| formula | space group | theory | imaginary relative permittivity (2nk) at 633 nm |
|---|---|---|---|
| La₄BGeN | Cmcm | ML-r²SCAN | 13.6 |
| AsP₂ | C2/m | ML-r2SCAN+rVV10 | 4.5 |
| Cs2CaMn2Co3As6 | I4/mmm | ML-r²SCAN | 10.1 |
| SrZn6Ga4 | P-6m2 | ML-r²SCAN | 33.2 |
| BaCaZn₂ intermetallic | P4/mmm | ML-r²SCAN | 11.6 |
| NiPd₅In₄ intermetallic | P4/mmm | ML-r²SCAN | 9.7 |
| Sr₄La₂Sn₃Ge₂S₈ | P4mm | ML-r2SCAN+rVV10 | 5.0 |
| Mn₈Al₃Zn₂In₁₄Ga₂₁ | P6̄m2 | ML-r²SCAN | 32.1 |
| YScGeBiSb | P3m1 | ML-r2SCAN+rVV10 | 17.3 |
| Ag3Mg2F9 | P-3m1 | ML-r²SCAN | 1.0 |
| TaWSnMg intermetallic | F4̄3m | ML-r²SCAN | 19.9 |
| Cu₄Ag₅In intermetallic | P4/mmm | ML-r²SCAN | 4.8 |